Estimates, from a fitted model

For each compound: ML-estimated static dielectric constant; ML-estimated band gap energy [electron volts]; ML-estimated thermal conductivity κ [W/(m K)]; ML-estimated hardness [GPa]
GdNbCo2O6: 22.2 2.28 2.22 8.0
K2CaV4O12: 8.7 2.87 1.84 3.86
SmTiNbO6: 33.5 3.54 2.05 7.0
Li2MoO6H4: 5.5 4.48 1.82 2.01
CaSiZrS5: 18.9 2.38 1.52 3.13
NaBr3: 6.4 2.44 0.60 0.375
CsGa2IBr6: 6.0 3.97 0.436 0.79
CaMgSO: 10.6 4.82 6.3 3.91
LaTmSe3 (P-3m1, trigonal): 19.8 1.59 1.21 2.33
AgV(CO3)2 (R-3, rhombohedral): 8.1 2.46 2.87 4.41
BaNiTe2O6: 11.4 3.12 1.57 3.97
Sr2SmNbO6: 30.4 3.86 1.96 7.0
CsSbBr4: 13.8 2.67 0.312 0.445
Ba1.92Nd0.04Ce0.04MgGe0.5Si1.5O7: 9.0 6.01 1.94 6.5
ZnH2SeO5: 7.6 4.65 1.99 3.22
NaSc1.8Sb0.2O4: 15.0 4.86 3.90 7.4